Machine-learning estimates, not calculations

ML-predicted r2SCAN+rVV10 gives orthorhombic SrZrO3(010) with a tetragonal Zr3Te(100) overlayer (remark: this method failed a lab check: work of separation) an interfacial work of separation of 2.21 J m⁻².

ML-predicted r2SCAN+rVV10 predicts that Y(0001)/ZrSiO4(100) (zircon type) (remark: this method failed a lab check: a work of adhesion's change between two substrates) has an interfacial work of separation of 1.91 J m⁻².

ML-predicted r2SCAN+rVV10 gives orthorhombic MgSiN2(010) with a hexagonal Lu(10-11) overlayer (remark: this method failed a lab check: work of separation) an interfacial work of separation of 2.62 J m⁻².

ML-predicted r2SCAN+rVV10 gives Pm-3m VRh3(100) on P63/mmc Lu(10-10) an interfacial work of separation of 4.71 J m⁻².

ML-predicted r2SCAN+rVV10 predicts that tetragonal LaOCl(001) with a cubic InP(100) overlayer has an interfacial work of separation of 0.55 J m⁻².

ML-predicted r2SCAN+rVV10 predicts that CuAu(101)/ScN(001) (rock salt type) (remark: this method failed its lab check) has an interfacial work of separation of 1.28 J m⁻².

ML-predicted r2SCAN+rVV10 predicts that Al(111)/CaMoO4(112) (scheelite type) (remark: this method failed a lab check: a work of adhesion's change between two substrates) has an interfacial work of separation of 0.64 J m⁻².

ML-predicted r2SCAN+rVV10 predicts that tetragonal MgGeP2(110) with a trigonal Se(10-10) overlayer has an interfacial work of separation of 0.62 J m⁻².

ML-predicted r2SCAN+rVV10 gives CuPd(110)/CaTiO3(100) (orthorhombic perovskite type) (remark: this method failed a lab check: a work of adhesion's change between two substrates) an interfacial work of separation of 1.09 J m⁻².

ML-predicted r2SCAN+rVV10 gives hexagonal NbGe2(10-11) with a trigonal PdTe2(0001) overlayer an interfacial work of separation of 1.55 J m⁻².

ML-predicted r2SCAN+rVV10 predicts that tetragonal AlGaAs2(100) [zincblende (110)] with a cubic ZrRu(110) overlayer (remark: this method failed a lab check: work of separation) has an interfacial work of separation of 2.73 J m⁻².

ML-predicted r2SCAN+rVV10 predicts that orthorhombic Mo2C(101) with a cubic Pd(111) overlayer has an interfacial work of separation of 4.13 J m⁻².

ML-predicted r2SCAN+rVV10 predicts that cubic FeCo(110) with a tetragonal YSi2(001) overlayer has an interfacial work of separation of 3.5 J m⁻².

ML-predicted r2SCAN+rVV10 gives cubic PrPt2(100) with a tetragonal NbAs(001) overlayer an interfacial work of separation of 3.56 J m⁻².

ML-predicted r2SCAN+rVV10 predicts that cubic ZrN(100) with a hexagonal LaZn5(10-10) overlayer has an interfacial work of separation of 1.83 J m⁻².

ML-predicted r2SCAN+rVV10 gives Fm-3m LaMg3(111) on P6/mmm TaB2(0001) an interfacial work of separation of 3.73 J m⁻².